## KSc3Te2 (space group R3), neutral Te vacancy (V_Te), Te-rich
ML-r2SCAN+rVV10 results
E_f: 4.1 eV

## bilayer TaSe2I2
ML-r2SCAN+rVV10 results
remark: this method failed a lab check
work of adhesion (Wad): 0.23 J m-2

## Ag2CdSiTeSe3 (space group Cm), Ag migration by the interstitial mechanism, charge: 1, path: the easiest
ML-r2SCAN on a learned potential's paths results
migration barrier: 0.1 eV

## YCuO2 (space group P63/mmc), interstitial H
ML-r2SCAN with HSE06 band edges results
remark: further charges may be stable
transition level ε(0/+) measured from the VBM: 1.5 eV